Surrogate-model predictions

ML-predicted r2SCAN+rVV10 gives the Ta$_{2}$Si(101)/HfN(100) interface a work of separation (WoS) of 3.2 J/m^2. ML-predicted r2SCAN+rVV10 predicts that the LiH(100)/RuTe$_{2}$(100) interface has a work of separation (WoS) of 0.4 J/m^2. ML-predicted r2SCAN+rVV10 predicts that a Ca(111) coating on C-terminated Ti$_{3}$AlC(111) (remark: this method has passed no lab check, and failed one on pairs that react) has an interfacial cleavage energy of 2.6 J/m^2. ML-predicted r2SCAN+rVV10 gives P63/mcm Zr5Si3(0001) on P-3m1 Ta2C(0001) a work of separation (WoS) of 4.5 J/m^2. ML-predicted r2SCAN+rVV10 predicts that P63/mmc Mo2GaC(10-12) on Fm-3m ScSb(100) has a work of separation (WoS) of 1.8 J/m^2. ML-predicted r2SCAN+rVV10 gives Fm-3m Au(100) on P63/mmc Pt2B(10-10) a work of separation (WoS) of 2.6 J/m^2. ML-predicted r2SCAN+rVV10 predicts that the Ta$_{2}$C(0001)/BeO(0001)B interface (remark: this method failed a lab check: work of separation) has a work of separation (WoS) of 2.1 J/m^2. ML-predicted r2SCAN+rVV10 predicts that the Ag$_{2}$BaS$_{2}$(0001)/monoclinic BiVO$_{4}$(010) interface has a work of separation (WoS) of 0.6 J/m^2. ML-predicted r2SCAN+rVV10 gives the MoGe$_{2}$(001)/Ta$_{2}$C(01$\bar{1}$1) interface a work of separation (WoS) of 3.7 J/m^2. ML-predicted r2SCAN+rVV10 gives the Bi(0001)/HfTe$_{2}$(0001) interface a work of separation (WoS) of 0.3 J/m^2. ML-predicted r2SCAN+rVV10 gives Pnma BaCeO3(010) on Fm-3m MgO(100) a work of separation (WoS) of 0.7 J/m^2. ML-predicted r2SCAN+rVV10 predicts that the Co$_{2}$MnAl(100)/Sr$_{3}$V$_{2}$O$_{8}$(0001) interface (remark: this method failed a lab check: work of separation) has a work of separation (WoS) of 0.9 J/m^2.